Machine-learning estimates, not calculations

- monoclinic hafnium(IV) oxide, Cu-vacancy pair (Cu(i)–V(Hf)): ML-predicted HSE06 binding energy (positive if they attract) (Fermi level at mid-gap) 3.96 eV
- 4H-carborundum, O-Be pair (OSi–BeSi): estimated HSE06 binding energy (positive if they attract) (between neutral defects) 2.89 eV